# Output of a DFT surrogate for materials that may not exist (not simulated directly)

Task: estimate the ML-r2SCAN result for the (1 1 1) face of NiWV₂ (Fm3̄m).
Answer: surface energy σ 2.89 J/m^2

Task: estimate the ML-r2SCAN result for amorphous Hf50Si37Fe13 oxynitride with 50% N (remark: a learned potential made the glass).
Answer: zero-frequency dielectric constant 16.2